Surrogate-model predictions for real and hypothetical materials:

Formula, Method, Remark, Formation energy [eV/atom]
amorphous Fe88B8Si4, ML-r²SCAN, a learned potential made the glass, 0.06
amorphous Ti38Ga29Si22W11 oxide, ML-r2SCAN+rVV10, a learned potential made the glass, -2.71
36.1Ta2O5-54.4TeO2-9.5TiO2 glass (mol%), ML-r2SCAN+rVV10, a learned potential made the glass, -2.33
80.2Sc2O3-19.8TeO2 glass (mol%), ML-r2SCAN+rVV10, a learned potential made the glass, -3.45
amorphous Ti51Ca28Hf21 oxynitride with 33% N, ML-r2SCAN+rVV10, a learned potential made the glass, -2.81
Zr15Se85 glass, ML-r2SCAN+rVV10, a learned potential made the glass, -0.35
amorphous Si51Zr37Ta12 oxide, ML-r2SCAN+rVV10, a learned potential made the glass, -3.19
48.8SiO2-25Al2O3-26.2CaO glass (mol%), ML-r2SCAN+rVV10, a learned potential made the glass, -3.17